Estimates, from a fitted model

Columns: ML-estimated energy gap [electronvolts]; ML-estimated melting point [K]; ML-estimated mean atomic volume [Å³]; ML-estimated modulus of rigidity [GPa]
cubic Cs2In0.07Sn0.93I5.95 (Fm-3m), 1.23 723 44 5.1
Dy0.6Bi0.4Br3, 2.87 803 34 7.8
Cd0.46Mn0.54Ga2Se4, 2.37 1229 25 20.7
Ba0.89Pb0.11HfO3, 4.74 2668 14.7 97
AlTa2Cs3Se11, 1.64 1045 32 8.9
LiNb0.05V2.95Bi4S12, 0.68 1136 22 20.5
orthorhombic Ca3Al0.85Ga0.15Sb3 (Pnma), 0.90 1445 29 24.2
WAg12Nb2S10Cl8, 2.07 847 23 9.4
NaBr0.9I0.1, 6.39 975 28 11.0
Sr0.7Ba0.3Sc3AgS6, 1.94 1741 22 33.4
K3Nd3As4S16, 2.37 1007 26 13.3
SmTbO3, 4.99 2457 14.5 71
LaAgSiO4, 4.09 1519 13.7 40.0
PbFeO3, 1.44 1342 12.0 55
CuCe3GeS7, 2.18 1631 22 32.9
Na0.29K0.71FeSe2, 0.86 1002 27 10.0